Neural-network predictions for materials that may not exist:

VAlSi14C16 [P3m1]; ML-r2SCAN; B$_{0}$ 224 GPa
BaRhCu$_{2}$ [No. 160]; ML-PBEsol; B$_{0}$ 70 GPa
Mg$_{4}$Si$_{6}$AgP$_{9}$ [No. 186]; ML-r2SCAN; B$_{0}$ 77 GPa
Nb$_{2}$V$_{4}$AsP$_{2}$ [No. 35]; ML-r2SCAN+rVV10; B$_{0}$ 210 GPa
WPd6Pt2 [P21/c]; ML-r2SCAN; B$_{0}$ 216 GPa
Gd$_{2}$Os [No. 164]; ML-r2SCAN+rVV10; B$_{0}$ 65 GPa
V2ZnGa2O3F7 [P1]; ML-r2SCAN+U; B$_{0}$ 104 GPa
La$_{14}$Sn$_{9}$Ir$_{3}$ [No. 148]; ML-r2SCAN; B$_{0}$ 54 GPa
La$_{4}$GeBi$_{2}$ [No. 122]; ML-r2SCAN+rVV10; B$_{0}$ 53 GPa
Cs2Rb2TeSe [P4mm]; ML-r2SCAN+rVV10; B$_{0}$ 13.9 GPa
Bi3P4 [P-43m]; ML-r2SCAN; B$_{0}$ 45.4 GPa
Y$_{2}$ScIr$_{4}$Ge$_{3}$ [No. 115]; ML-r2SCAN; B$_{0}$ 162 GPa